Properties predicted by machine learning for known or invented materials (not first-principles results).

formula & theory & remark & ideal work of separation with unrelaxed surfaces [J m⁻²] \\
\hline
Al$_{2}$O$_{3}$ covered by crystalline Ir$_{3}$Ni & ML-r2SCAN meta-GGA & a learned potential made the glass & 1.26 \\
ZrO$_{2}$ covered by MnSb & ML-r2SCAN meta-GGA & a learned potential made the glass & 0.33 \\
HfO$_{2}$ covered by largely disordered Al$_{3}$Pt & ML-r2SCAN meta-GGA & a learned potential made the glass & 2.45 \\
HfSiO$_{4}$ covered by crystalline CuNb & ML-r2SCAN meta-GGA & a learned potential made the glass & 2.01 \\
SiO$_{2}$ covered by CuTa & ML-r2SCAN meta-GGA & a learned potential made the glass & 0.91 \\
Al$_{2}$O$_{3}$ covered by Hf$_{3}$V, with 4.5 O/nm² at the interface & ML-r2SCAN meta-GGA & a learned potential made the glass & 3.03 \\
ZrO$_{2}$ covered by Cu$_{3}$Hf & ML-r2SCAN meta-GGA & a learned potential made the glass & 2.49 \\
ZrO$_{2}$ covered by MgSc, with 7 O/nm² at the interface & ML-r2SCAN meta-GGA & a learned potential made the glass & 3.77 \\